Estimates for ideal, clean interfaces

L10 MnPt(001)/tetragonal SrTiN₂(001) interface / estimated r2SCAN+rVV10 (remark: this method failed a lab check: work of separation) / work of separation: 1.64 J/m²
orthorhombic Ag₃Sn(100)/cubic RuAl(100) interface / estimated r2SCAN+rVV10 / work of separation: 3.45 J/m²
Zr(0001)/BeAl₂O₄(100) (olivine structure) interface / estimated r2SCAN+rVV10 (remark: this method failed a lab check: a work of adhesion's change between two substrates) / work of separation: 2.29 J/m²
cubic ZrO₂(110)/cubic BeS(110) interface / estimated r2SCAN+rVV10 / work of separation: 2.15 J/m²
cubic Mo₃Si(111)/rhombohedral SrNiF₆(11-20) interface / estimated r2SCAN+rVV10 (remark: this method failed a lab check: work of separation) / work of separation: 3.79 J/m²
β-Ta₂N(10-10)/CsCl-type LiTl(110) interface / estimated r2SCAN+rVV10 / work of separation: 2.29 J/m²
I4/mcm Mo2B(101) on Cmcm Gd3NbO7(100) / estimated r2SCAN+rVV10 (remark: this method failed a lab check: work of separation) / work of separation: 1.96 J/m²
C2/m CuAl(10-1) on Cmcm YGe3(010) / estimated r2SCAN+rVV10 / work of separation: 2.59 J/m²